formula, theory, remark, result
"CdTe0.125S0.875/GaSb heterojunction, pseudomorphic on AlSb(110)", ML-HSE06+SOC, this method failed a lab check, conduction-band offset (GaSb minus CdS0.875Te0.125) 0.60 eV
"Al0.8125In0.1875P/GaP heterojunction, pseudomorphic on GaAs(001)", ML-HSE06+SOC, this method failed a lab check, conduction-band offset (GaP minus In0.1875Al0.8125P) 0.15 eV
"Hg0.6875Zn0.1875Mg0.125S0.0625Te0.9375/Hg0.5Cd0.5Se0.1875Te0.8125 heterojunction, pseudomorphic on CdTe(001)", ML-HSE06+SOC, this method failed a lab check, conduction-band offset (Hg0.5Cd0.5Se0.1875Te0.8125 minus Hg0.6875Zn0.1875Mg0.125S0.0625Te0.9375) -0.04 eV
AlAs0.6875Sb0.3125/Al0.375Ga0.625As0.75Sb0.25 on AlAs0.3125P0.6875(110), ML-HSE06+SOC, this method failed a lab check, conduction-band offset (Al0.375Ga0.625As0.75Sb0.25 minus AlAs0.6875Sb0.3125) 0.39 eV
"Ge0.125Si0.875/Ge0.5Si0.5 heterojunction, pseudomorphic on Si(001)", ML-HSE06+SOC, this method failed a lab check, conduction-band offset (Si0.5Ge0.5 minus Si0.875Ge0.125) 0.14 eV
Si0.5Ge0.5/In0.875Ga0.125P on In0.1875Al0.8125As(001), ML-HSE06+SOC, this method failed a lab check, conduction-band offset (In0.875Ga0.125P minus Si0.5Ge0.5) 0.19 eV
"In0.25Ga0.75As0.75P0.25/Mg0.6875Cd0.3125S heterojunction, pseudomorphic on GaAs(001)", ML-HSE06+SOC, this method failed a lab check, conduction-band offset (Cd0.3125Mg0.6875S minus In0.25Ga0.75As0.75P0.25) 0.23 eV
"AlP0.3125As0.6875/In0.875Al0.125As0.4375P0.5625 heterojunction, pseudomorphic on In0.875Ga0.125As(001)", ML-HSE06+SOC, this method failed a lab check, conduction-band offset (In0.875Al0.125As0.4375P0.5625 minus AlAs0.6875P0.3125) -0.23 eV